compound  symmetry  system  method  result
GdYBr6  C2  at 300 K  ML-r2SCAN+rVV10  lattice contribution to thermal conductivity in the isotopically pure limit 0.60 W/m·K
C8H4MnO4  P2/c, monoclinic  -  ML-r2SCAN  average lattice thermal conductivity κL at 300 K without isotope scattering (Boltzmann transport equation, r2SCAN) 2.06 W/m·K
Al5As3S3  Pmm2, orthorhombic  -  ML-r2SCAN  average lattice thermal conductivity κL at 300 K without isotope scattering (Boltzmann transport equation, r2SCAN) 21.9 W/m·K
Si3Sb4  Pnma, orthorhombic  temperature: 300  ML-r2SCAN  average lattice thermal conductivity κL at 300 K without isotope scattering (Boltzmann transport equation, r2SCAN) 8.0 W/m·K
Y4InN5  I4/mmm, tetragonal  for T = 300 K  ML-r2SCAN  lattice contribution to thermal conductivity in the isotopically pure limit 8.5 W/m·K
KLiGa2Te3  P2/m, monoclinic  temperature: 300  ML-r2SCAN+rVV10  average lattice thermal conductivity κL at 300 K without isotope scattering (Boltzmann transport equation, r2SCAN) 1.22 W/m·K
Cs2KGaP2  C2/m, monoclinic  for T = 300 K  ML-r2SCAN+rVV10  lattice contribution to thermal conductivity in the isotopically pure limit 0.59 W/m·K
Ca6GeN2Se  Pmn2_1, orthorhombic  temperature: 300  ML-r2SCAN  average lattice thermal conductivity κL at 300 K without isotope scattering (Boltzmann transport equation, r2SCAN) 2.01 W/m·K
K2SiN2  C2/m  -  ML-r2SCAN  average lattice thermal conductivity κL at 300 K without isotope scattering (Boltzmann transport equation, r2SCAN) 4.2 W/m·K
MnGa2S4  C2/c  -  ML-r2SCAN+rVV10  average lattice thermal conductivity κL at 300 K without isotope scattering (Boltzmann transport equation, r2SCAN) 5.9 W/m·K
LaScSe3  P1, triclinic  -  ML-r2SCAN  average lattice thermal conductivity κL at 300 K without isotope scattering (Boltzmann transport equation, r2SCAN) 1.29 W/m·K
TiSn3Ge4O12  R-3  temperature: 300  ML-r2SCAN  average lattice thermal conductivity κL at 300 K without isotope scattering (Boltzmann transport equation, r2SCAN) 9.0 W/m·K
Rb2GdYS4  P2, monoclinic  for T = 300 K  ML-r2SCAN+rVV10  lattice contribution to thermal conductivity in the isotopically pure limit 3.3 W/m·K
Mg6Ba2SeO7  P3m1, trigonal  temperature: 300  ML-r2SCAN  average lattice thermal conductivity κL at 300 K without isotope scattering (Boltzmann transport equation, r2SCAN) 4.9 W/m·K
SrAl2Te2S2  Cccm, orthorhombic  for T = 300 K  ML-r2SCAN+rVV10  lattice contribution to thermal conductivity in the isotopically pure limit 1.69 W/m·K
Y2O2(O2)  C2/m, monoclinic  for T = 300 K  ML-r2SCAN  lattice contribution to thermal conductivity in the isotopically pure limit 17.4 W/m·K
Mg2ZnTe3  Cc, monoclinic  -  ML-r2SCAN+rVV10  average lattice thermal conductivity κL at 300 K without isotope scattering (Boltzmann transport equation, r2SCAN) 10.4 W/m·K
Cu2InAlTe4  I-42m  temperature: 300  ML-r2SCAN+rVV10  average lattice thermal conductivity κL at 300 K without isotope scattering (Boltzmann transport equation, r2SCAN) 9.3 W/m·K
AlNbMoO7  P2_1/c, monoclinic  temperature: 300  ML-r2SCAN+rVV10  average lattice thermal conductivity κL at 300 K without isotope scattering (Boltzmann transport equation, r2SCAN) 2.93 W/m·K
K3NaU3S8  R-3m, rhombohedral  temperature: 300  ML-r2SCAN+rVV10  average lattice thermal conductivity κL at 300 K without isotope scattering (Boltzmann transport equation, r2SCAN) 2.11 W/m·K
Ag2InFeSe4  P2_1/c, monoclinic  -  ML-r2SCAN  average lattice thermal conductivity κL at 300 K without isotope scattering (Boltzmann transport equation, r2SCAN) 0.49 W/m·K
Cs2CuMgCl6  Pnma  at 300 K  ML-r2SCAN+U+rVV10  lattice contribution to thermal conductivity in the isotopically pure limit 0.65 W/m·K
LiBO2  Fddd, orthorhombic  temperature: 300  ML-r2SCAN  average lattice thermal conductivity κL at 300 K without isotope scattering (Boltzmann transport equation, r2SCAN) 8.4 W/m·K
Ga2GeSe  I-42d, tetragonal  -  ML-r2SCAN+rVV10  average lattice thermal conductivity κL at 300 K without isotope scattering (Boltzmann transport equation, r2SCAN) 10.2 W/m·K